Machine-learning estimates for materials that may not exist (not first-principles results):

ML-HSE06 run on monoclinic Cs₂LiCa₂AlF₁₀ (space group P2/c) finished: estimated least direct gap = 9.0 eV